Rough figures, taken from calculations and perturbed at random.

At the approximate r2SCAN meta-GGA level, the migration barrier (in all three dimensions) for migration of the boron interstitial in cadmium telluride (3+ charge state) is about 1.2 eV.
The approximate HSE06 hybrid DFT data give the migration barrier (along [0 0 1]) for migration of the palladium interstitial in silicon nitride (P6₃/m, #176, β-phase, neutral charge state) as about 0.15 eV.
In approximate r2SCAN meta-GGA, the migration barrier (within the (0 0 1) plane) associated with migration of the boron interstitial in disilicon dinitride oxide (Cmc2₁, #36, orthorhombic, 1- charge state) is about 3.53 eV.
The short answer is that the approximate r2SCAN meta-GGA migration barrier (in all three dimensions) for diffusion of the Mg(Au)-V(Au) complex in gold is about 0.40 eV.
The approximate HSE06 hybrid DFT value of the migration barrier (along [0 0 1]) for migration of the iron interstitial in titania (P4₂/mnm, #136, rutile, 3+ charge state, unpaired electrons: 3) (remark: The test that the top is a first-order saddle didn't settle; If the spin changes on the way, to 5 unpaired electrons, the barrier in r2SCAN could be as low as 0.20 eV; In HSE06 the form with 5 unpaired electrons is 0.30 eV lower, and its own barrier is 0.24 eV) is about 1.00 eV.
